Machine-learning estimates, not calculations

[ML-estimated HSE06] hexagonal GaN, interstitial Fe as a nearest neighbour of the Zn_Ga substitutional defect: stabilization energy of the pair in Zn_Ga(-1) + Fe_i(+2) → Zn_Ga–Fe_i(+1) = 1.55 eV
[surrogate r2SCAN] Ga2O3, +2 state of substitutional Te on the O sublattice diffusing with a O vacancy, β-phase: diffusion barrier = 2.67 eV
[ML-predicted HSE06] monoclinic HfO2, nearest-neighbour configuration of Al at a site normally held by Hf and substitutional Sr on the Hf site: neutral binding energy = 1.73 eV
[ML-HSE06] molybdenite (MoS2) [P63/mmc], Na_Mo-Zn_Mo pair (remark: shallow levels aren't counted): -2/-3 transition level relative to the CBM (downward) = 0.27 eV
[estimated HSE06] quartz (SiO2) [P3221], complex of arsenic replacing an oxygen atom and a hafnium atom occupying a silicon site: binding energy for As_O(-1) + Hf_Si(0) → As_O–Hf_Si(-1) = 0.42 eV
[ML-HSE06] 4H-SiC, Br_Si-Co_i pair: E_B (neutral) = 1.71 eV
[ML-HSE06] monoclinic ZrO2 [P21/c], Nb_Zr substitution beside beryllium in place of one zirconium atom: defect-pair binding energy for Be_Zr(0) + Nb_Zr(+1) → Be_Zr–Nb_Zr(+1) = 0.31 eV
[ML-predicted HSE06] InGaZnO4 [P2/m], Sc_Zn substitution paired with W substituting for Zn, an ordered alloy: complex binding energy for total charge +3 = -0.46 eV
[estimated HSE06] wurtzite AlN, complex of iron at an aluminum site and an iron atom occupying an aluminum site: binding energy (positive if they attract) (Fe_Al(0) + Fe_Al(0) → Fe_Al–Fe_Al(0)) = 0.2 eV
[surrogate HSE06] zinc-blende GaP [F-43m], Ti at a site normally held by Ga adjacent to Lu at a site normally held by Ga (remark: shallow levels aren't counted): E(+1/0) − E_VBM = 1.02 eV
[ML-predicted HSE06] wurtzite BeO, Si_O-Na_i pair: energy lowering upon pairing, Si_O(+6) + Na_i(+1) → Si_O–Na_i(+7) = -2.34 eV
[ML-estimated HSE06] zinc-blende Si0.5Ge0.5, O in an interstitial position complexed with Ge-site vanadium, ordered alloy structure: association energy (vanadium_Ge[+1] + O_i[0] → (vanadium_Ge-O_i)[+1], > 0 is attractive) = 0.73 eV
[surrogate HSE06] alpha-SnO [P4/nmm], Y substituting for Sn next to a Li atom at an interstitial site: defect-pair binding energy for Y_Sn(+1) + Li_i(+1) + 2 e⁻ → Y_Sn–Li_i(0) = -0.26 eV
[ML-estimated r2SCAN] HfSiO4, mobile interstitial Ag with charge +2, zircon-type: diffusion barrier = 0.27 eV
[ML-predicted HSE06] bulk 2H-WSe2, Mo substituting for W and one Na atom in place of a host W atom on neighbouring sites (remark: shallow levels aren't counted): ε(+1/0) − E_V = 0.03 eV
[ML-HSE06] cubic Y2O3 [Ia-3], Cu replacing an Y atom paired with a F_O substitution (remark: shallow levels aren't counted): energy of the +1/0 transition below the conduction band bottom = 4.47 eV
[ML-r2SCAN] bixbyite In2O3, N_int^-1: migration barrier = 1.73 eV
[surrogate HSE06] C-type Sc2O3, complex of a C atom occupying an O site and an Y atom occupying a Sc site (remark: shallow levels aren't counted): position of the +6/+4 level above the VBM = 2.12 eV
[surrogate HSE06] zinc-blende ZnTe, substitutional Al on the Zn site and the Y_Zn substitutional defect on neighbouring sites: binding energy (positive if they attract) (Al_Zn(+1) + Y_Zn(+1) → Al_Zn–Y_Zn(+2)) = -0.18 eV
[ML-predicted HSE06] diamond cubic Si [Fd-3m], complex of a P_Si substitution and an extra, interstitial Cr atom (remark: shallow levels aren't counted): transition level above valence band (+1/0) = 1.11 eV
[ML-HSE06] HfZrO4 [Pc], Cu substituting for Zr with an extra H atom between lattice sites as its nearest neighbour, an ordered alloy (remark: shallow levels aren't counted): thermodynamic -1/-2 level above the valence band = 2.77 eV
[ML-predicted HSE06] diamond, complex of substitutional As on the C site and a single Co interstitial at nearest-neighbour separation: neutral-state association energy = 2.36 eV
[ML-estimated HSE06] hexagonal La2O3, extra, interstitial N atom beside Sb on the La site: fixed-charge binding energy for Sb_La(+2) + N_i(+3) → Sb_La–N_i(+5) = 0.14 eV
[ML-estimated HSE06] zinc-blende GaAs, Ba_Ga substitution paired with scandium substituting for gallium: Fermi-level-dependent binding energy at mid-gap = 0.05 eV